Read every value below as a machine-learned estimate of what the stated method would give, not as a calculation or measurement. Some random noise has been added.

The relaxed work of separation (impurity left on the energetically preferred surface) that estimated r2SCAN+rVV10 assigns to Cr (110) in contact with La2O3 (0001) (A-type sesquioxide structure) across an interface containing boron at 0.22 monolayer coverage (remark: this method failed a lab check: a work of adhesion's change between two substrates) is about 1.87 J/m^2.
Property: pair binding energy for neutral pair from neutral constituents (positive if bound); system: Y on Ge's site next to interstitial Ni in diamond-cubic Ge (Fd-3m); estimated HSE06 value: 2.6 eV.
What does estimated r2SCAN give for the solute segregation energy (energy with the dopant at its preferred interface site less that with it in the semiconductor) of a substitutional aluminum atom at the interface of Si (001) with an overlayer of a-Ta0.7La0.3O2.2 (remark: an idealized interface; a learned potential made the glass)? -1.0 eV.
If estimated HSE06 is used for the nearest-neighbour pair of the Br_Se substitutional defect and zirconium substituting for W in 1L WSe2, the resulting binding energy (drop in energy from two distant neutral defects to one neutral pair) is 2.2 eV.
The estimated r2SCAN functional places the interfacial dopant segregation energy for bismuth at a site normally held by Si placed at the Hf4CuSi4-on-SiGe (110) interface (remark: an idealized interface) at -1.6 eV.
What does estimated HSE06 give for the binding energy (positive if they attract) (between neutral defects) of substitutional O on the Si site next to a C interstitial defect in zinc-blende Si<sub>0.5</sub>Ge<sub>0.5</sub> (compositionally ordered alloy)? 3.0 eV.
Result for an interstitial platinum atom placed at the Zr5Ge3-on-Ge (111) interface (remark: an idealized interface), estimated r2SCAN level, segregation energy (best interface site versus semiconductor bulk, negative values favour pile-up): -2.3 eV.
The estimated r2SCAN value of the work of adhesion (energy per area to part the interface into relaxed surfaces, leaving the impurity where the energy is lower) for the Co (0001)/Mo2C (101) (ζ-Fe2N structure) interface with an amount of sulfur equivalent to 1/4 ML (remark: not checked against measurements) is about 2.8 J/m^2.
For Ni on Ga's site next to interstitial Ti in β-Ga2O3 (C2/m), the E_b for neutral defects (energy cost of separating the pair) at the estimated HSE06 level of theory is about 3.30 eV.
The binding energy (neutral pair relative to its separate neutral parts, positive if bound) obtained with estimated HSE06 for one ruthenium atom adsorbed on the sheet and arsenic at a site normally held by S in adjacent positions in the 1L WS2 lattice is about 2.0 eV.
The binding energy (positive if they attract) (between neutral defects) obtained with estimated HSE06 for the hydrogen–gallium complex (H_i–Ga_Zr) in zircon-type ZrSiO4 is 5.3 eV.
The best-site segregation energy for the H_i defect at the interface of a-Sc0.9Hf0.1O1.55 on Si (001) (remark: an idealized interface; a learned potential made the glass), according to estimated r2SCAN, is -1.1 eV.
Method: estimated r2SCAN; property: solute segregation energy (energy with the dopant at its preferred interface site less that with it in the semiconductor); structure: interstitial manganese located at the Ge (001)/a-AlLaO3 boundary (remark: an idealized interface; a learned potential made the glass); value: -1.64 eV.
For the relaxed adhesion energy (work per area to split the interface, minimized over which surface keeps the impurity) of the Ru (0001)/Ti-terminated PbTiO3 (100) (tetragonal perovskite structure) boundary decorated with 9.2 atoms of carbon per square nanometre (remark: not checked against measurements), estimated r2SCAN yields 1.16 J/m^2.
This section concerns the Na–Ni complex (Na_Hf–Niᵢ) in HfO₂ (Pca2₁), whose pair binding energy (neutral defects, positive if bound) in estimated HSE06 is 6.53 eV.
Q: What is the estimated r2SCAN relaxed adhesion energy (work per area to split the interface, minimized over which surface keeps the impurity) for Au (111)/O-terminated PtCoO2 (0001) (delafossite structure) with 8.3e14 atoms/cm² of chlorine between film and substrate (remark: not checked against measurements)? A: 0.04 J/m^2.
The estimated r2SCAN number for the segregation energy (minimum dopant energy over interface sites minus its energy within the semiconductor) of substitutional silicon at the plane of contact between TiSi and Ge (111) (remark: an idealized interface) is -0.1 eV.
